formula, space group, functional, 400–700 nm absorption cross section per volume of a sphere in water in the small-particle limit [μm²/μm³]
Ta4TiCu8Te8O2, P3m1, ML-r2SCAN, 11.1
AgZnRh6, "P4/mmm, tetragonal", ML-r2SCAN, 11.1
Au2HfTa, "Fm-3m, cubic", ML-r2SCAN, 18.7
Tm2InP2, "P4/mbm, tetragonal", ML-r2SCAN, 11.9
TiCoZnSb, "F-43m, cubic", ML-r2SCAN, 9.9
La3Y2Hf5Pt50, "P-4, tetragonal", ML-r2SCAN, 11.8
ScWGa, "P4/nmm, tetragonal", ML-r2SCAN, 12.6
Mg5Ga2, Ibam, ML-r2SCAN, 7.53
W4Ni2N, "Fd-3m, cubic", ML-r2SCAN, 9.5
YPdAuIn, "P-6m2, hexagonal", ML-r2SCAN, 24.6
K3Ni3Ge2Pd2, "Amm2, orthorhombic", ML-r2SCAN, 23.1
Mn2Fe3Pt15, "P1, triclinic", ML-r2SCAN, 11.4